Pb(100)/AlGaN₂(010) [wurtzite (10-10)] stack by ML-r2SCAN+rVV10 (remark: this method failed a lab check) → work of separation 1.16 J/m²
Ti(0001)/CaGe₂O₅(101̄) stack by ML-r2SCAN+rVV10 (remark: this method failed a lab check) → work of separation 4.99 J/m²
P-3m1 MgO2H2(0001) on Pbam Ca2SnO4(101) by ML-r2SCAN+rVV10 (remark: this method failed a lab check) → work of separation 0.81 J/m²
BeS(110)/Bi₁₂SiO₂₀(100) stack by ML-r2SCAN+rVV10 (remark: this method failed a lab check) → work of separation 0.89 J/m²
SrAgP(101̄2)/Ge₄As₂Te₇(0001) stack by ML-r2SCAN+rVV10 (remark: this method failed a lab check) → work of separation 0.66 J/m²
CaZnF₄(112)/SrSi₆N₈(100) stack by ML-r2SCAN+rVV10 (remark: this method failed a lab check) → work of separation 2.47 J/m²
V₂AlC(0001)/CuInTe₂(001) stack by ML-r2SCAN+rVV10 (remark: this method failed a lab check) → work of separation 2.82 J/m²
SnTe(100)/cubic TaN(100) stack by ML-r2SCAN+rVV10 (remark: this method failed a lab check) → work of separation 1.05 J/m²
HfSi₂(010)/trigonal GeO₂(101̄1) stack by ML-r2SCAN+rVV10 (remark: this method failed a lab check) → work of separation 2.52 J/m²
C2/m TiO(201) on Pm-3m NbRh3(110) by ML-r2SCAN+rVV10 (remark: this method failed a lab check) → work of separation 3.81 J/m²
RbAlF₄(001)/BAs(110) stack by ML-r2SCAN+rVV10 (remark: this method failed a lab check) → work of separation 0.14 J/m²
NbIr(100)/BAs(110) stack by ML-r2SCAN+rVV10 (remark: this method failed a lab check) → work of separation 3.37 J/m²
Ir(111)/Te₂SeO₇(010) (Pmn2₁) stack by ML-r2SCAN+rVV10 (remark: this method failed a lab check) → work of separation 0.49 J/m²
Ba₄Sb₂O(101)/WSe₂(0001) stack by ML-r2SCAN+rVV10 (remark: this method failed a lab check) → work of separation 0.40 J/m²
Al(111)/Sr₂B₂O₅(001) stack, fit 2 by ML-r2SCAN+rVV10 (remark: this method failed a lab check) → work of separation 0.74 J/m²
PtTe(0001)/ZnGa₂O₄(110) stack by ML-r2SCAN+rVV10 (remark: this method failed a lab check) → work of separation 0.47 J/m²